Machine-learning estimates, not calculations

According to estimated HSE06, Se on O's site next to interstitial vanadium (V, which isn't a vacancy) in beta-Ga2O3 (C2/m) has a pair binding energy for Se_O[0] + vanadium_i[+] -> (Se_O-vanadium_i)[+] (positive = bound) of 0.18 eV.
At the estimated r2SCAN level, substitutional Ca on the Ag sublattice diffusing with a Ag vacancy in fcc Ag shows a hopping barrier for long-range diffusion of 0.81 eV.
At the surrogate HSE06 level, one La atom in place of a host Sc atom next to one Re atom in place of a host Sc atom in bixbyite Sc2O3 (remark: shallow levels aren't counted) shows a transition level above valence band (-2/-3) of 5.67 eV.
At the ML-predicted HSE06 level, the W-on-C substitution with the Al_Si substitutional defect as its nearest neighbour in 3C-SiC shows an energy lowering upon pairing, Al_Si(-1) + W_C(+2) → Al_Si–W_C(+1) of 1.49 eV.
According to estimated HSE06, Sn on Ca's site next to interstitial Na in alpha-CaF2 (remark: shallow levels aren't counted) has a transition level above valence band (+1/-1) of 7.71 eV.
At the ML-estimated HSE06 level, the Mg_Al-N_i pair in wurtzite AlN (remark: shallow levels aren't counted) shows a (0/-1) level measured from the valence band maximum of 2.86 eV.
At the ML-estimated HSE06 level, a complex of titanium on the hafnium site and a Be_i interstitial in monoclinic HfO2 (remark: shallow levels aren't counted) shows a location of ε(0/-1) above the valence band edge of 4.82 eV.
According to surrogate HSE06, a complex of Ba on the Ga site and a Cr_i interstitial in zinc-blende GaAs (F-43m) has a binding energy of the neutral pair of 1.27 eV.
According to ML-predicted HSE06, the 1NN complex of the Al-on-B substitution with Ge on the B sublattice in bulk hexagonal BN has a binding energy evaluated at the conduction band's bottom of -0.21 eV.
At the ML-estimated HSE06 level, the N-on-As substitution and interstitial K on neighbouring sites in cubic BAs (F-43m) shows an equilibrium binding energy at mid-gap of 0.21 eV.
According to estimated HSE06, S substituting for O in the first coordination shell of one O atom in place of a host Al atom in corundum (Al2O3) has a binding energy evaluated at the valence band's top of 0.43 eV.
According to estimated HSE06, Cd in place of one Si atom paired with Se on the N site in orthorhombic Si2N2O has an energy gain upon Cd_Si(0) + Se_N(+1) → Cd_Si–Se_N(+1) of 1.19 eV.